CsTlGeOSe2 (C2/m)
functional: ML-r²SCAN+rVV10 shifted to the HSE06 gap
direct absorption edge (α = 1 μm⁻¹): 3.05 eV

C14 Co7 Na15 O43 (P-1, no. 2)
functional: ML-r²SCAN shifted to the HSE06 gap
direct absorption edge (α = 1 μm⁻¹): 4.99 eV

Ag1 Cs1 S3 Th1 (Cmcm, no. 63)
functional: ML-r²SCAN+rVV10 shifted to the HSE06 gap
direct absorption edge (α = 1 μm⁻¹): 3.61 eV

Al3 Ge17 Na3 (P1, no. 1)
functional: ML-r²SCAN+rVV10 shifted to the HSE06 gap
direct absorption edge (α = 1 μm⁻¹): 1.11 eV

O8 Ra1 S2 Sr1 (C2/m, no. 12)
functional: ML-r²SCAN+U shifted to the HSE06 gap
direct absorption edge (α = 1 μm⁻¹): 8.26 eV

Ge3 O13 Rb2 Si3 (R-3, no. 148)
functional: ML-r²SCAN shifted to the HSE06 gap
direct absorption edge (α = 1 μm⁻¹): 6.62 eV

Ba1 N1 O5 Y1 Zr2 (P1, no. 1)
functional: ML-r²SCAN shifted to the HSE06 gap
direct absorption edge (α = 1 μm⁻¹): 4.09 eV

Br1 F1 Mn1 O4 P1 Sr1 (P21/c, no. 14)
functional: ML-r²SCAN+U shifted to the HSE06 gap
direct absorption edge (α = 1 μm⁻¹): 2.82 eV

B5 Sb3 Se3 (Pmm2, no. 25)
functional: ML-r²SCAN+rVV10 shifted to the HSE06 gap
direct absorption edge (α = 1 μm⁻¹): 2.35 eV

F2 Mn1 O3 W1 (Cmcm, no. 63)
functional: ML-r²SCAN+U shifted to the HSE06 gap
direct absorption edge (α = 1 μm⁻¹): 3.96 eV

KRb2CrGa2S6 (P-1)
functional: ML-r²SCAN shifted to the HSE06 gap
direct absorption edge (α = 1 μm⁻¹): 3.24 eV

F9 Hg1 Rb3 Zn2 (P-3m1, no. 164)
functional: ML-r²SCAN shifted to the HSE06 gap
direct absorption edge (α = 1 μm⁻¹): 5.27 eV

C1 F6 Ga2 (P-3m1, no. 164)
functional: ML-r²SCAN+rVV10 shifted to the HSE06 gap
direct absorption edge (α = 1 μm⁻¹): 5.19 eV

ordered BeSnAs1.5P0.5 (C2, no. 5)
functional: ML-r²SCAN shifted to the HSE06 gap
direct absorption edge (α = 1 μm⁻¹): 2.00 eV

Br8 H2 Pu1 Rb1 (P-1, no. 2)
functional: ML-r²SCAN+rVV10 shifted to the HSE06 gap
direct absorption edge (α = 1 μm⁻¹): 1.69 eV

Mn3 O16 Sn3 Te2 (P1, no. 1)
functional: ML-r²SCAN+U shifted to the HSE06 gap
direct absorption edge (α = 1 μm⁻¹): 1.81 eV